Machine-learning estimates, not calculations

surrogate r2SCAN+rVV10 predicts that the β-BaO₂H₂(001)/hexagonal PrBr₃(101̄0) interface has a work of separation of 0.4 J m-2. surrogate r2SCAN+rVV10 gives the hexagonal AuSn(0001)/hexagonal Nb₄AlC₃(0001) interface a work of separation of 3.4 J m-2. surrogate r2SCAN+rVV10 gives the tetragonal HgCdTe₂(001) [zincblende (100)]/half-Heusler DyNiSb(110) interface a work of separation of 1.1 J m-2. surrogate r2SCAN+rVV10 gives the antifluorite K₂S(111)/rhombohedral MgTiO₃(0001) interface a work of separation of 1.4 J m-2. surrogate r2SCAN+rVV10 gives Be(0001) on OsB2(110) (ruthenium diboride structure) (remark: this method has passed no lab check, and failed one on pairs that react) a work of separation of 3.9 J m-2. surrogate r2SCAN+rVV10 predicts that Pm-3m SrTiO3(100) on Cmc21 BaZnF4(010) has a work of separation of 0.8 J m-2. surrogate r2SCAN+rVV10 predicts that the Ba(110)–RuO₂(101) (rutile structure) interface (remark: this method has passed no lab check, and failed one on pairs that react) has a work of separation of 2.7 J m-2. surrogate r2SCAN+rVV10 predicts that the Ta(110)–Ta₂C(011̄1) (anti-CdI2 structure) interface (remark: this method has passed no lab check, and failed one on pairs that react) has a work of separation of 4.5 J m-2.